Estimates, from a fitted model

For each compound: ML-estimated thermal conductivity [W/(m K)]; ML-estimated enthalpy of formation [eV/atom]; ML-estimated Debye temperature [K]
NaHgTe<sub>3</sub>Fe: 0.69 -0.41 140
SrBe<sub>5</sub>Bi<sub>4</sub> [P-3m1]: 4.95 -0.09 226
SrPdO3: 4.28 -1.7 396
LaHTe: 2.86 -1.4 272
Ni0.134Fe0.536Se2: 1.67 -0.29 259
CeSc<sub>7</sub>Ge<sub>6</sub>O<sub>24</sub>: 4.31 -3.1 551
Ag<sub>8</sub>SnTe<sub>6</sub>: 0.268 -0.17 142
Ni<sub>0.8</sub>Zn<sub>0.2</sub>O: 11.1 -1.4 562
TiSbPd: 3.09 -0.64 255
Cd<sub>0.7</sub>Mn<sub>0.3</sub>Te: 1.74 -0.50 157
CeNaS<sub>2</sub>: 2.04 -2.1 291
TmO14Cl5: 1.68 -0.48 240
MnSb<sub>2</sub>S<sub>6</sub>: 2.03 -0.37 227
TmCuSb [F-43m]: 7.7 -0.72 283
H<sub>8</sub>PtO<sub>6</sub>: 2.56 -0.9 382
LiAlS2: 10.4 -1.5 420
CaSiAg<sub>2</sub>Se<sub>4</sub>: 0.486 -0.8 180
LiFeBi: 5.4 -0.15 205
Nd3In5O12: 5.8 -2.6 415
Cd<sub>0.9352</sub>Bi<sub>0.058</sub>Ag<sub>0.0102</sub>Se<sub>0.9966</sub>: 2.26 -0.65 175
Eu5Al6Ga2: 6.4 -0.49 265
In<sub>0.35</sub>Ga<sub>0.65</sub>N: 32.8 -0.47 516
ZnBr: 3.25 -1.0 158
K<sub>6</sub>NiPNO<sub>5</sub>: 1.08 -1.7 288
HfFeSb: 10.0 -0.50 291
V1.1Se0.08Te1.92: 1.50 -0.45 185
ordered Ba<sub>0.25</sub>Ca<sub>0.75</sub>Se: 3.73 -2.3 278
Mg<sub>2</sub>Si<sub>0.41</sub>Ge<sub>0.59</sub>: 3.96 -0.32 510
GdDyS<sub>3</sub>: 1.27 -2.3 279
SrBAsF<sub>10</sub>: 1.28 -3.0 249
Tb1.96Dy0.04O3: 5.7 -3.9 386
Ta<sub>4</sub>SiSe<sub>4</sub>: 1.37 -0.75 218